YAgOSe (P4/nmm), (102) surface
functional: ML-DFT-r2SCAN
ionization potential: 4.45 eV

Mg2Nd3O14Sb3 (P-3, No. 147)
functional: ML-DFT-r2SCAN
electronic permittivity by r2SCAN: 3.89

a-Zn0.63In0.21Si0.16Ox
functional: ML-r²SCAN+rVV10
remark: a learned potential made the glass
Young's modulus: 92 GPa

Au2H2Zn (I4/mmm, No. 139)
functional: ML-DFT-PBEsol
resistivity at 300 K: 10.8 μΩ cm

Gd2BiO2(001)/YAlO3(001) interface
functional: ML-r²SCAN+rVV10 with HSE06 band edges
remark: this method failed a lab check; 4f levels left out
electron barrier: 3.06 eV

amorphous Sn48In34Ga18 oxide
functional: ML-r²SCAN+rVV10
remark: a learned potential made the glass
density: 6.51 g/cm³

Sr16Y8Bi8Te5Se35 (C2/m)
functional: ML-DFT-HSE06
electronic permittivity: 7.35

amorphous Si24Ag8S68
functional: ML-r²SCAN with HSE06's shift
remark: a learned potential made the glass; this method failed a lab check
estimated Tauc gap: 2.73 eV